BaSrZrO4 (P212121) | ML-r2SCAN | electron Fröhlich parameter α$_e$: 3.27
orthorhombic CaTe$_2$O$_7$ (#74) | ML-r2SCAN | density: 4.89 g/cm^3
TlHgBiF6 (P312) | ML-r2SCAN shifted to the HSE06 gap | constringence: 26.5
ThBe3Ru2Rh3 (P63/mmc) | ML-r2SCAN | Poisson ratio: 0.328
triclinic P$_{32}$H$_{24}$Mo$_2$O$_{14}$Sb$_2$ (#2) | ML-r2SCAN+rVV10 shifted to the HSE06 gap | long-wavelength Δn: 0.137
orthorhombic Ba$_2$Ga$_2$Cu$_4$Si$_3$Au$_2$ (#74) | ML-r2SCAN | Debye temperature (Θ$_D$): 270 K
cubic Al$_2$Nb$_3$C (#213) | ML-r2SCAN | density of states at the Fermi energy: 0.298 per eV per atom
monoclinic AgTbBaO$_3$ (#12) | ML-r2SCAN+rVV10 (remark: 4f levels left out) | hydrostatic pressure coefficient of the energy gap: 5 meV/GPa